{"compound": "W–Sn–Te glass (35 at.% W, 12 at.% Sn and 53 at.% Te)", "method": "ML-r²SCAN+rVV10", "remark": "a learned potential made the glass", "modulus of elasticity in tension [GPa]": 40.4}
{"compound": "Ti3C2Cl2/ZrSe3 monolayer contact", "method": "ML-r²SCAN+rVV10 with HSE06 band edges", "remark": "this method failed a lab check", "n-type Schottky barrier [eV]": 0.40}
{"compound": "Sr3TcSb3", "space_group": "P63/m", "system": "(10-12) surface", "method": "ML-r2SCAN", "surface energy [J m-2]": 0.51}
{"compound": "melilite-type Ba2MgGe2O7", "system": "Sb_{Ge}, in the growth that favours it most", "method": "ML-r²SCAN with HSE06 band edges", "remark": "further charges may be stable", "ΔH_f (E_F = E_VBM + E_g/2) [eV]": 0.85}